crystal  symmetry  system  functional  result
Ca3TeO6  R-3  temperature: 300  ML-r2SCAN  direction-averaged phonon thermal conductivity of the isotopically pure crystal at 300 K from the Boltzmann transport equation with r2SCAN 9 W/m-K
Sr6MoO8  Fm-3m  at 300 K  ML-r2SCAN  κ_lat without phonon-isotope scattering 4 W/m-K
PbSc2Te4  Pnma  at 300 K  ML-r2SCAN  κ_lat without phonon-isotope scattering 0.7 W/m-K
Rb3P5O14  P31m  at 300 K  ML-r2SCAN  κ_lat without phonon-isotope scattering 0.9 W/m-K
OsIrGeAs3  Pm  temperature: 300  ML-r2SCAN  direction-averaged phonon thermal conductivity of the isotopically pure crystal at 300 K from the Boltzmann transport equation with r2SCAN 17 W/m-K
Bi6CrO12  R-3  -  ML-r2SCAN  direction-averaged phonon thermal conductivity of the isotopically pure crystal at 300 K from the Boltzmann transport equation with r2SCAN 1.3 W/m-K
K2Tl2S5  Pbcn  temperature: 300  ML-r2SCAN  direction-averaged phonon thermal conductivity of the isotopically pure crystal at 300 K from the Boltzmann transport equation with r2SCAN 0.5 W/m-K
Ba2MgSb2  Cmc21  at 300 K  ML-r²SCAN+rVV10  κ_lat without phonon-isotope scattering 1.8 W/m-K
SrSnAs2  Fdd2  -  ML-r2SCAN  direction-averaged phonon thermal conductivity of the isotopically pure crystal at 300 K from the Boltzmann transport equation with r2SCAN 0.7 W/m-K
Bi3SbSe6  Pmc21  temperature: 300  ML-r²SCAN+rVV10  direction-averaged phonon thermal conductivity of the isotopically pure crystal at 300 K from the Boltzmann transport equation with r2SCAN 0.7 W/m-K
PdF2-type CoF2  -  -  ML-r2SCAN  direction-averaged phonon thermal conductivity of the isotopically pure crystal at 300 K from the Boltzmann transport equation with r2SCAN 6 W/m-K
BaCu2O2  I41/amd  at 300 K  ML-r2SCAN  κ_lat without phonon-isotope scattering 2.7 W/m-K
CoAuS2  R-3m  at 300 K  ML-r2SCAN  κ_lat without phonon-isotope scattering 34 W/m-K
Al4(P2O6)3  P21/c  -  ML-r²SCAN+rVV10  direction-averaged phonon thermal conductivity of the isotopically pure crystal at 300 K from the Boltzmann transport equation with r2SCAN 12 W/m-K
Cu2Ni3O8  C2/m  at 300 K  ML-r²SCAN+U  κ_lat without phonon-isotope scattering 22 W/m-K
Na7TaO6  P1  temperature: 300  ML-r2SCAN  direction-averaged phonon thermal conductivity of the isotopically pure crystal at 300 K from the Boltzmann transport equation with r2SCAN 2.1 W/m-K
Al4SiC4  Pnnm  at 300 K  ML-r2SCAN  κ_lat without phonon-isotope scattering 22 W/m-K
TlAg2ICl6  P1  temperature: 300  ML-r²SCAN+rVV10  direction-averaged phonon thermal conductivity of the isotopically pure crystal at 300 K from the Boltzmann transport equation with r2SCAN 0.4 W/m-K
CsRb2As  Fm-3m  at 300 K  ML-r2SCAN  κ_lat without phonon-isotope scattering 0.5 W/m-K
Sr2NiRhO6  I4/m  at 300 K  ML-r²SCAN+U  κ_lat without phonon-isotope scattering 2.3 W/m-K
TaNbFeOsSb2  Pmm2  at 300 K  ML-r2SCAN  κ_lat without phonon-isotope scattering 18 W/m-K
NaZnP  P63/mmc  at 300 K  ML-r2SCAN  κ_lat without phonon-isotope scattering 5 W/m-K
NaSrScBr6  P-31c  temperature: 300  ML-r2SCAN  direction-averaged phonon thermal conductivity of the isotopically pure crystal at 300 K from the Boltzmann transport equation with r2SCAN 0.6 W/m-K
CdSi6C6  P3m1  temperature: 300  ML-r2SCAN  direction-averaged phonon thermal conductivity of the isotopically pure crystal at 300 K from the Boltzmann transport equation with r2SCAN 85 W/m-K